Predictions of a model fitted to DFT for known or invented materials (not calculations).

1. film of cubic Bi₂Ru₂O₇(110) on hexagonal ScTe(10-10): ML-r²SCAN+rVV10 (remark: this method failed a lab check) work of separation 2.0 J/m^2
2. Na5AgSb2 in Aem2: ML-r2SCAN meta-GGA heat of formation -0.5 eV per atom
3. YCu₂O₃ in Cmmm, no. 65: ML-r2SCAN meta-GGA heat of formation -1.9 eV per atom
4. Pr₃Al₂Ga₃CoH₆ in R32, no. 155: ML-r2SCAN meta-GGA B0 79 GPa
5. amorphous Si₀.₆₄P₀.₂₁Ti₀.₁Na₀.₀₅O₂.₀₃: ML-r²SCAN+rVV10 (remark: a learned potential made the glass) Young modulus 58 GPa
6. 1L arsenene contacted by Ru(10-11): ML-r²SCAN+rVV10 unrelaxed work of adhesion 2.9 J/m^2
7. Fe₈TcSe(11-20) slab in R3c, no. 161: ML-r2SCAN meta-GGA work function φ 4.2 eV
8. 1L ZrS₂ contacted by Ni(111): ML-r²SCAN+rVV10 unrelaxed work of adhesion 1.6 J/m^2
9. BaZn2O3 in Immm, I on O's site: ML-r²SCAN with HSE06 band edges (remark: further charges may be stable) (0/+1) donor level above the valence band 3.1 eV
10. CaWS₄ in P2/c, no. 13: ML-r2SCAN meta-GGA (remark: without LO-TO splitting) highest Γ-point phonon frequency 500 cm-1
11. Cu2S3O8 in C2/c: ML-r²SCAN+rVV10 shear elastic modulus 13 GPa
12. NiAl(110)/corundum-structured Ga₂O₃(01−12): ML-r²SCAN+rVV10 (remark: this method failed a lab check) work of separation 1.7 J/m^2
13. LaCuTh2N4 in Cmcm, at 300 K: ML-r2SCAN meta-GGA lattice thermal conductivity without isotope scattering 4 W/(m·K)
14. amorphous SiO₂–HfO₂ dielectric stack incorporating a layer of Pm–Ga–O with cation fractions of 75% Pm and 25% Ga: ML-r2SCAN meta-GGA (remark: a learned potential made the glass; this method failed a lab check; the HfO2 is largely crystalline) ΔVth -0.44 V
15. HfTi2V4Mo in Cm, (11-1) surface: ML-r2SCAN meta-GGA work function φ 3.6 eV
16. InAs(110) with an YIr₂ overlayer: ML-r2SCAN meta-GGA specific interface energy γi 0.4 J/m^2